Mg4RhPTe2 (P2/m) / ML-r2SCAN+rVV10 / ε_2 at 1 eV excluding the intraband (Drude) term: 4.1
BaBi4PdPt3Rh (Cm) / ML-r2SCAN+rVV10 / unscreened Drude plasma energy: 3.5 eV
Cr2Mo3S12 (C2/c) / ML-r2SCAN+U / energy of the lowest non-ferromagnetic order relative to the ferromagnetic state: -12 meV per magnetic atom
Fr2Rb3H5 (P21) / ML-r2SCAN / zero-point vibrational energy: 55 meV/atom
GaPSe4 (I222) / ML-r2SCAN+rVV10 / single-crystal elastic constant C12: 7 GPa
Ra8Ru3Ir2 (C2/m) / ML-r2SCAN / electronic density of states N(E_F) with SO coupling: 0.56 per eV per atom
CrIrSi2 (P21/c) / ML-r2SCAN / V/N: 13 A^3/atom
Rb2Ti30Mo6N39 (P-31m) / ML-r2SCAN / single-crystal elastic constant C13: 76 GPa
Ba4As2O (I4/mmm), Tb on Ba's site, in the growth that favours it most / ML-r2SCAN+rVV10 with HSE06 band edges (remark: further charges may be stable) / formation energy E_f of the defect with charge 0 for a Fermi level at the top of the valence band: 0.7 eV
BaPaTaO6 (P312) / ML-r2SCAN shifted to the HSE06 gap / birefringence in the long-wavelength limit: 0.12
MnGa4SnS8 (R3m) / ML-r2SCAN / largest intraband plasma frequency: 1.5 eV
HfGe7O16 (Fmmm), temperature: 300 K / ML-r2SCAN+rVV10 / median mean free path Λ of thermal energy carriers: 58 nm
mercury(I) chloride (HgCl) (Fm-3m) / ML-r2SCAN / predicted minimum direct energy gap: 2.9 eV
Co4Ni8Au3Ga (Pm-3m) / ML-r2SCAN / abs(P(E_F)): 61 %
Mg30MnVO32 (P4/mmm) / ML-r2SCAN+U shifted to the HSE06 gap / 589 nm absorption coefficient due to k-conserving transitions: 0 per μm
Lu6Se4S2O3 (P21/c) / ML-DD-r2SCANH with spin-orbit coupling / offset of the lowest direct gap above the band gap computed with DD-r²SCANH: 0.01 eV
sodium scandium tetrafluoride (NaScF4) (I41/a) / ML-r2SCAN / wavenumber ν̃ of the most intense IR line: 429 1/cm
Ca2NbVO6 (C2/m) / ML-r2SCAN+U / splitting between the top valence band and the next same-spin band: 0.02 eV
Mg8OIr2 (C2/m) / ML-r2SCAN / σ_abs/V for a small spherical nanoparticle in water at λ = 700–1350 nm: 6.2 μm²/μm³
CaMn2N2 (P-3m1) / ML-r2SCAN / first-moment Debye temperature: 586 K
Pd2Ga (I4/mmm) / ML-r2SCAN / single-crystal elastic constant C13: 139 GPa
CaHf2O5 (C2/m), at 300 K / ML-r2SCAN / cutoff frequency for 90% of the phonon heat transport: 329 1/cm
Mg2CrSi3 (Cmcm) / ML-r2SCAN / largest intraband plasma frequency: 3.3 eV
Sr4YH3O9 (Pm-3n) / ML-r2SCAN / Young's modulus (Y): 113 GPa
Gd7Au3 (P63mc) / ML-r2SCAN / lowest principal unscreened plasma frequency: 1.4 eV
Ba2CaF6 (Immm) / ML-r2SCAN / vibrational Helmholtz free energy at 50 K: 37 meV/atom
Cs8Sb6O19 (C2) / ML-r2SCAN shifted to the HSE06 gap / RI (long-wavelength limit): 1.7
ZnPt(CN)6 (Fm-3m) / ML-r2SCAN / universal anisotropic index: 8
ZnGeSbAs (Cc) / ML-r2SCAN+rVV10 shifted to the HSE06 gap / photon energy at which the direct absorption coefficient reaches 1 μm⁻¹: 0.8 eV
Mg2SiS4 (I-42m) / ML-r2SCAN / maximum phonon frequency: 556 1/cm
Tl2Pt3Se4 (Fmmm) / ML-r2SCAN+rVV10 / hole density-of-states effective mass: 0.9 m₀
beta-calcium nitride / ML-r2SCAN / zero-point vibrational energy: 50 meV/atom